Within ML-r²SCAN, Ca5 In1 Ir4 (space group P4_2/nnm) is found to have a formation energy per atom of -0.30 eV/atom.
Ca1 Ir2 Sb2 (space group I4/mmm) was studied in ML-GGA-PBEsol, where its formation energy per atom equals -0.43 eV/atom.
B8 C4 Lu1 Sr2 Th1 (space group Cm) was studied in ML-r²SCAN, where its formation energy per atom equals -0.47 eV/atom.
Co2 N1 Ni2 Pd2 (space group C2/m) was studied in ML-r²SCAN, where its formation energy per atom equals 0.03 eV/atom.